Approximate values: calculated results with some random noise added.

The charge-state transition level (+1/0) referenced to the VBM obtained with approximate HSE06 hybrid DFT for a B–vacancy defect pair (B_C–V_Si) in beta-silicon carbide (remark: B_C–v_Si(+1) can rearrange into a lower defect; B_C–v_Si(0) can rearrange into a lower defect) is about -0.25 eV.
For reference, the approximate r²SCAN (VASP, unrelaxed, k points: 4) electron barrier height shift for substitutional P on Ge site 3 of plane 2, with 1 Ge and 3 Si nearest neighbors, in sample 3 of an amorphous Ti0.33(Si,Ge)0.67 contact to Si0.5Ge0.5 is -0.50 eV.
For a B–Cd defect pair (B_Ga–Cd_Ga) in gallium nitride (GaN), the approximate HSE06 hybrid DFT Eb (neutral defects, isolated defects minus complex) is 0.2 eV.
Question: For Sb diffusing interstitially in tin dioxide (SnO2) (#136, rutile, q = +3), what is the upper-bound migration barrier for 3D percolation in approximate r2SCAN meta-GGA? Answer: about 1.6 eV.
The approximate r2SCAN meta-GGA charge-state transition level (+1/-1) referenced to the VBM for S on O's site next to interstitial H in monoclinic HfO2 (P21/c) (remark: a level of S_O–H_i may be missing) is about 2.9 eV.
What does approximate r2SCAN meta-GGA give for the lowest energy found relative to the nearest-neighbour configuration for defects 2.95 Å apart in charge state 0 of As on C's site next to B on C's site in C (Fd-3m)? 0.1 eV.
With approximate r2SCAN meta-GGA, the upper-bound migration barrier for 3D percolation for V_Hf-mediated W_Hf diffusion in hafnium oxide (HfO2) (#14, monoclinic, q = -2) (remark: The r2SCAN search in the smaller supercell gave a path whose top lies 0.2 eV above this path's highest saddle in that same cell) is about 4.83 eV.
The [0 1 0] migration barrier for As migration by the interstitial mechanism in Ga2O3 (C2/m, β-phase, charge +3), according to approximate r2SCAN meta-GGA, is about 0.59 eV.
For Sb in place of Ge or Si at the interface of Si0.75Ge0.25 on Si(110) (1.19×10¹⁴ per cm²) (remark: the alloy is an ordered stand-in), the E(impurity at interface) − E(impurity in bulk Si) at the approximate r2SCAN meta-GGA level of theory is 0.0 eV.
[approximate r²SCAN+rVV10] The work of separation (WoS) for the orthorhombic GeF2(100)/trigonal MgI2(01-11) interface is 0.14 J/m².
For reference, the approximate r2SCAN meta-GGA interface segregation energy with respect to a bulk-like site in GaAs for the AlAs/GaAs(001) heterostructure with an interfacial As atom replaced by N (1.56×10¹⁴ per cm²) is about -1.3 eV.
Our approximate HSE06 hybrid DFT estimate of the charge-state transition level (+1/0) referenced to the VBM for a P–C defect pair (P_Si–C_i) in silicon (Si) is about 0.4 eV.
Property: partition energy ΔE_part (in Ge relative to in Si); system: Pb_Ge or Pb_Si at the Ge/Si(111) interface (1.95×10¹⁴ per cm²); approximate r2SCAN meta-GGA value: 0.05 eV.
With the approximate HSE06 hybrid DFT functional, the metastable charge-state transition level (0/-1) under the CBM for a zinc divacancy (V_Zn–V_Zn) in zinc selenide (ZnSe) (remark: v_Zn–v_Zn(0) can rearrange into a lower defect; the host may rearrange around v_Zn–v_Zn(0); v_Zn–v_Zn can rearrange into a lower defect) works out to about 1.01 eV.
In the case of Br migration by the interstitial mechanism in WS2 (P63/mmc, bulk 2H, charge -1) (remark: r2SCAN's barrier changed by -0.40 eV from the smaller supercell to the larger, so it may not be converged in the cell's size), the 2D migration barrier in the (0 0 1) plane from approximate HSE06 hybrid DFT is 1.6 eV.
The valence band offset (BiAlO3 relative to NaTaO3) that approximate dielectric-dependent hybrid + SOC assigns to the BiAlO3/NaTaO3 interface, coherently strained to (001)-oriented NaTaO3 is about 0.73 eV.
The approximate HSE06 + SOC functional places the segregation energy relative to the bulk for As for Si in plane 3 (site 4, with 4 Si as neighbours) at a contact of amorphous Ti0.50Si0.50 on Si, sample 26 at about -0.3 eV.
